Compound & Space group & Functional & Birefringence at 589 nm \\
\hline
GeSeS & Pmm2 & ML-r2SCAN+rVV10 shifted to the HSE06 gap & 0.26 \\
Sr2HoNi2GaO7 & Ima2 & ML-r2SCAN shifted to the HSE06 gap & 0.058 \\
La$_{3}$GeO$_{2}$N$_{3}$ & Fmm2 & ML-r2SCAN shifted to the HSE06 gap & 0.071 \\
Ba$_{8}$Bi$_{5}$At & I$\bar{4}$ & ML-r2SCAN+rVV10 shifted to the HSE06 gap & 0.201 \\
C$_{8}$H$_{11}$Bi$_{5}$O$_{3}$ & P$\bar{1}$ & ML-r2SCAN+rVV10 shifted to the HSE06 gap & 0.27 \\
FGaI$_{4}$ & I$\bar{4}$ & ML-r2SCAN+rVV10 shifted to the HSE06 gap & 0.75 \\
Ba$_{3}$MnHfO$_{7}$ & I4mm & ML-r2SCAN+U shifted to the HSE06 gap & 0.113 \\
Ba$_{3}$ZnSi$_{3}$Ag$_{6}$O$_{13}$ & P1 & ML-r2SCAN shifted to the HSE06 gap & 0.036 \\
Ca$_{2}$Sb$_{3}$O$_{8}$ & P$\bar{1}$ & ML-r2SCAN+U shifted to the HSE06 gap & 0.151 \\
Na$_{2}$AgPSe$_{4}$ & Pmn2$_{1}$ & ML-r2SCAN shifted to the HSE06 gap & 0.156 \\
P$_{3}$SeI$_{3}$Cl$_{4}$ & P$\bar{1}$ & ML-r2SCAN+U+rVV10 shifted to the HSE06 gap & 0.33 \\
ordered Cs$_{0.4}$Rb$_{0.6}$SrPO$_{4}$ & Imm2 & ML-r2SCAN shifted to the HSE06 gap & 0.0077 \\
ReSe2AlP4 & Pmn21, no. 31 & ML-r2SCAN+rVV10 shifted to the HSE06 gap & 0.65 \\
K$_{3}$Tb$_{3}$Mg$_{4}$Cd$_{2}$Se$_{12}$ & Pmmn & ML-r2SCAN+rVV10 shifted to the HSE06 gap & 0.089 \\
ordered Na$_{0.5}$Rb$_{0.5}$ZnAs & P$\bar{3}$m1 & ML-r2SCAN+rVV10 shifted to the HSE06 gap & 0.83 \\
SrPb$_{2}$TeO$_{6}$ & P2$_{1}$/c & ML-r2SCAN shifted to the HSE06 gap & 0.036 \\